Approximate values from a learned model for real and hypothetical materials.

ML-r2SCAN meta-GGA run on amorphous In–Ge (49 at.% In and 51 at.% Ge) (remark: a learned potential made the glass) finished: static relative permittivity = 26.3
ML-r2SCAN meta-GGA run on amorphous Si-Mg-O-N (cation ratio Si:Mg = 69:31, N/(N+O) = 0.3) (remark: a learned potential made the glass) finished: static relative permittivity = 7.36